In0.8125Ga0.1875As/Hg0.3125Cd0.6875Se heterojunction (substrate: InAs(001)) by ML-HSE06 + spin-orbit coupling (remark: this method failed a lab check) -> electron barrier from the first layer into the second -0.04 eV
interface between Ag (001) and Bi2O3 (010) (bismite type) by ML-r2SCAN+rVV10 with HSE06 band edges -> electron barrier 1.19 eV